According to ML-r2SCAN+U+rVV10 and HSE06, FrCoAlF6 (Imma) has a total (electronic + ionic) dielectric constant of 6.9.
At the ML-r2SCAN+rVV10 level, KGaAl2Br8 (R-3) shows an electron band mass of 0.53 m₀.
At the ML-r2SCAN+rVV10 with HSE06 band edges level, tetragonal TiAlN2 (001) [rock salt (100)] on top of trigonal SnS2 (0001) (remark: this method failed a lab check) shows a Schottky barrier to the conduction band of 0.45 eV.
According to ML-r2SCAN+rVV10 on a learned potential's paths, Se vacancy diffusion in niobium diselenide (P6_3/mmc) (ion charge: -2, path: the easiest) has an Em of 1.24 eV.